Output of a DFT surrogate.

ML-r2SCAN+rVV10 gives CsK2SrCl5 (cesium potassium strontium chloride) in Immm, #71 a hole density of states mass of 7.9 m_e.
ML-r2SCAN, against HSE06's band edges gives the Na(i) defect in Al3Ca3SbSi2O14 in P321, #150 a defect's deepest level, from the nearer band edge of 1.08 eV.